Compound  Space group  Case  Theory  Direction-averaged phonon thermal conductivity of the isotopically pure crystal at 300 K from the Boltzmann transport equation with r2SCAN [W/m·K]
InGa3P4  I-42m  temperature: 300  ML-r2SCAN+rVV10  56